Estimated by a model fitted to DFT

Calculations on interstitial Mn diffusion in rock-salt MgO (charge state +3) with estimated HSE06 yield a migration barrier of 1.17 eV.
Calculations on Re on Hf's site next to Y on Hf's site in HfZrO4 (Pc) (an ordered alloy) with ML-predicted HSE06 yield a pairing energy for (Re(Hf)-Y(Hf))⁻¹ from Re(Hf)⁰ + Y(Hf)⁻¹ (energy released on pairing) of 0.05 eV.
With ML-predicted r2SCAN, we obtain for the N–vacancy pair moving on the O sublattice in polar orthorhombic HfO2 (charge state +3) a migration barrier of 1.09 eV.
Calculations on Li migration by the interstitial mechanism in ZnS (F-43m) (zinc-blende, charge +1) with surrogate HSE06 yield a migration barrier of 0.57 eV.
Calculations on an In dopant on a Ga site complexed with a C dopant on an As site in zinc-blende GaAs with estimated HSE06 yield a pairing energy for Fermi energy at the conduction band edge (energy released on pairing) of 0.07 eV.
Calculations on Lu on Ge's site next to interstitial Cl in diamond-cubic Ge (Fd-3m) with surrogate HSE06 yield a pairing energy for neutral pair from neutral constituents (energy released on pairing) of 1.54 eV.
Calculations on a Ge dopant on a B site complexed with a Fe dopant on a B site in BN (#216) with estimated HSE06 yield a pairing energy for neutral pair from neutral constituents (energy released on pairing) of 2.57 eV.
Calculations on a Ti dopant on a W site complexed with an As dopant on a S site in 2H-WS2 (#194) with surrogate HSE06 yield a pairing energy for (As(S)-Ti(W))⁻² from As(S)⁻¹ + Ti(W)⁻¹ (energy released on pairing) of -0.44 eV.
Calculations on a Zr dopant on a Ge site complexed with a S dopant on an O site in α-quartz GeO2 with ML-HSE06 (remark: shallow levels aren't counted) yield an ε(+3/+2) − Ev of 0.78 eV.
Calculations on a P dopant on a Si site complexed with a Cu dopant on a Si site in 4H-SiC (#186) with surrogate HSE06 yield a pairing energy for (Cu(Si)-P(Si))⁻¹ from Cu(Si)⁻² + P(Si)⁺¹ (energy released on pairing) of 1.03 eV.
Calculations on Cl on O's site next to Sb on Al's site in alpha-Al2O3 (R-3c) with estimated HSE06 (remark: shallow levels aren't counted) yield an ε(+3/+1) − Ev of 4 eV.
With surrogate HSE06, we obtain for Re on La's site next to interstitial Li in rhombohedral LaAlO3 (R-3c) (remark: shallow levels aren't counted) an ε(+2/+1) − Ev of 3.5 eV.
Calculations on Mn on Ce's site next to Si on O's site in ceria (CeO2) (Fm-3m) with ML-estimated HSE06 yield a pairing energy for (Mn(Ce)-Si(O))⁻¹ from Mn(Ce)⁻¹ + Si(O)⁰ (energy released on pairing) of 2.34 eV.
Calculations on the Cu interstitial complexed with a N dopant on an O site in wurtzite BeO (#186) with ML-estimated HSE06 yield a pairing energy for (N(O)-Cu(i))⁺² from N(O)⁰ + Cu(i)⁺² (energy released on pairing) of 1.2 eV.
Calculations on interstitial Br diffusion in rhombohedral LiTaO3 (charge state +1) with estimated HSE06 yield a migration barrier of 1.09 eV.
Calculations on interstitial Br diffusion in wurtzite AlN (charge state +3) with ML-r2SCAN yield a migration barrier of 1.99 eV.
With estimated HSE06, we obtain for a Ta dopant on an In site complexed with a C dopant on an In site in CuAu-type In0.5Ga0.5As (an ordered alloy) a pairing energy for (C(In)-Ta(In))⁺² from C(In)⁺¹ + Ta(In)⁺¹ (energy released on pairing) of -0.02 eV.
Calculations on Hf migration by the interstitial mechanism in Si3N4 (P63/m) (β-phase, charge +1) with ML-estimated r2SCAN yield a migration barrier of 1.01 eV.
With ML-predicted HSE06, we obtain for a Cl dopant on a N site complexed with a Cl dopant on a N site in wurtzite GaN (remark: shallow levels aren't counted) an Ec − ε(+2/0) of 0.11 eV.
With surrogate HSE06, we obtain for interstitial Pd diffusion in zinc-blende ZnTe (charge state +1) a migration barrier of 0.34 eV.
With surrogate HSE06, we obtain for a Ti dopant on a W site complexed with a P dopant on a Se site in 2H-WSe2 (#194) a pairing energy for Fermi energy at the valence band edge (energy released on pairing) of 0.2 eV.
Calculations on the In–vacancy pair moving on the Ti sublattice in rock-salt TiC with estimated r2SCAN yield a migration barrier of 5.49 eV.
With surrogate r2SCAN, we obtain for interstitial C diffusion in bixbyite In2O3 (charge state +4) a migration barrier of 1.69 eV.
With surrogate HSE06, we obtain for interstitial Be diffusion in fluorite-type CaF2 (charge state +2) a migration barrier of 0.94 eV.